Neural-network predictions for possibly hypothetical materials (not simulated directly):

Crystal, Space group, Case, Functional, Remark, Result
"β-In0.5Al0.5GaO3/β-Ga1.25Al0.75O3 heterojunction, coherently strained to (−201)-oriented β-Al2O3", -, -, an ML model of a dielectric-dependent hybrid + SOC, this method failed a lab check, conduction band discontinuity ΔEc (positive if higher in β-Al0.75Ga1.25O3) 0.7 eV
CaYBiTeSe2, Cmcm, S on Te's site, ML-HSE06 hybrid DFT, further charges may be stable, (0/-) CTL above the VBM 1.2 eV